Estimates for ideal, clean interfaces

ML-estimated r²SCAN+rVV10 predicts that SrAu2O4(112)/BaS3(100) has a work of separation of 1.3 J/m². ML-estimated r²SCAN+rVV10 gives Tl(0001)/ZrB2(10-11) a work of separation of 1.6 J/m². ML-estimated r²SCAN+rVV10 predicts that SrTl(110)/CrO2(101) has a work of separation of 2.3 J/m². ML-estimated r²SCAN+rVV10 predicts that rhombohedral Al2O3(0001)/SrCuAs(0001) has a work of separation of 1.4 J/m². ML-estimated r²SCAN+rVV10 predicts that Fd-3m C(110) on R-3 ZnSnF6(01-12) has a work of separation of 0.5 J/m². ML-estimated r²SCAN+rVV10 predicts that KErTe2(10-14)/PbClF(001) has a work of separation of 0.3 J/m². ML-estimated r²SCAN+rVV10 predicts that Tc(0001)/BaWO4(001) (remark: this method failed a lab check: work of separation) has a work of separation of 1 J/m². ML-estimated r²SCAN+rVV10 gives cubic GaN(100)/BiF3(010) a work of separation of 2.7 J/m². ML-estimated r²SCAN+rVV10 predicts that ScGe(111)/CuAlSe2(103) (remark: this method failed a lab check: work of separation) has a work of separation of 1.3 J/m². ML-estimated r²SCAN+rVV10 gives LaMg2(111)/Hf2Ge(211) a work of separation of 2.3 J/m². ML-estimated r²SCAN+rVV10 predicts that Ni(111)/Y5Ge3(10-10) has a work of separation of 3.5 J/m². ML-estimated r²SCAN+rVV10 predicts that TaB(111)/BaMg2As2(10-11) (remark: this method failed a lab check: work of separation) has a work of separation of 1.7 J/m². ML-estimated r²SCAN+rVV10 gives W5Si3(110)/Si(111) (remark: this method failed a lab check: work of separation) a work of separation of 3.5 J/m². ML-estimated r²SCAN+rVV10 predicts that GaAs(111)A/MgAl2Se4(0001) has a work of separation of 0.3 J/m². ML-estimated r²SCAN+rVV10 gives ZrN(100)/TaNi2(110) a work of separation of 3 J/m². ML-estimated r²SCAN+rVV10 gives VP(10-10)/tetragonal YSi2(001) a work of separation of 2 J/m². ML-estimated r²SCAN+rVV10 gives PtSi(101)/LaCuO2(01-12) (remark: this method failed a lab check: work of separation) a work of separation of 1.2 J/m². ML-estimated r²SCAN+rVV10 gives P4/mmm FeNi(100) on P-3m1 PtSe2(0001) a work of separation of 1.7 J/m². ML-estimated r²SCAN+rVV10 gives ErSb(100)/Ti3InN(100) a work of separation of 2.7 J/m². ML-estimated r²SCAN+rVV10 gives P63/mmc Ru(10-10) on Pm-3m Ti3AlC(100) a work of separation of 5 J/m². ML-estimated r²SCAN+rVV10 gives P63mc InN(10-10) on Cmc21 Gd3GaO6(110) a work of separation of 1.6 J/m². ML-estimated r²SCAN+rVV10 predicts that PtIn2(111)/Na2O(111) (remark: this method failed a lab check: work of separation) has a work of separation of 0.7 J/m². ML-estimated r²SCAN+rVV10 gives CoGa(110)/NbAu2(10-11) a work of separation of 3.2 J/m². ML-estimated r²SCAN+rVV10 gives MnIr(110)/RbErS2(0001) (remark: this method failed a lab check: work of separation) a work of separation of 0.4 J/m². ML-estimated r²SCAN+rVV10 predicts that CoSn(0001)/Sb(0001) has a work of separation of 1.3 J/m². ML-estimated r²SCAN+rVV10 gives Ca(001) on top of MoO2(−101) (tugarinovite structure) (remark: this method has passed no lab check, and failed one on pairs that react) a work of separation of 2.5 J/m². ML-estimated r²SCAN+rVV10 predicts that Ti5Si3(10-10)/WP2(010) has a work of separation of 3.3 J/m². ML-estimated r²SCAN+rVV10 predicts that PtSe2(0001)/Ta2O5(100) (remark: this method failed a lab check: work of separation) has a work of separation of 0.3 J/m². ML-estimated r²SCAN+rVV10 gives PtSe2(0001)/PbTe(110) (remark: this method failed a lab check: work of separation) a work of separation of 0.4 J/m². ML-estimated r²SCAN+rVV10 gives Pm-3m HoMg(100) on P42/nmc ZrO2(100) (remark: this method failed a lab check: work of separation) a work of separation of 2 J/m². ML-estimated r²SCAN+rVV10 predicts that Im-3m Cs(110) on Ima2 Ca2Al2O5(010) (remark: this method failed a lab check: work of separation) has a work of separation of 0.6 J/m². ML-estimated r²SCAN+rVV10 predicts that Ag(001) on top of Ta2C(01−11) (anti-CdI2 structure) (remark: this method has passed no lab check, and failed one on pairs that react) has a work of separation of 2.6 J/m².